A fitted model's guesses for known or invented materials (not calculations).

Formula, Symmetry, Functional, Linear spin-splitting coefficient for holes [eV Å]
ReSiO4N3H6, P-1, ML-r2SCAN + spin-orbit coupling, 0.000
RbHgGeSe3, C2/m, ML-r2SCAN + spin-orbit coupling, 0.000
KInSbH, R3m, ML-r2SCAN + spin-orbit coupling, 0.226
NaHgSiS3, C2/m, ML-r2SCAN + spin-orbit coupling, 0.000
KRb4InCu2Br6Cl6, Fm-3m, ML-r2SCAN + spin-orbit coupling, 0.000
Rb2TeI2Br4, I4/mmm, ML-r2SCAN + spin-orbit coupling, 0.000
C10H6Cd2O10, C2/c, ML-r2SCAN + spin-orbit coupling, 0.000
CsRbGa2Hg2Br12, Fdd2, ML-r2SCAN + spin-orbit coupling, 0.109
Mg4P2O9, P21/c, ML-r2SCAN + spin-orbit coupling, 0.000
zirconium selenite, P2_1/c, ML-r2SCAN + spin-orbit coupling, 0.000
PoSnSe4, P1, ML-r2SCAN + spin-orbit coupling, 0.643
Sc2GeTe4, Fd-3m, ML-r2SCAN + spin-orbit coupling, 0.000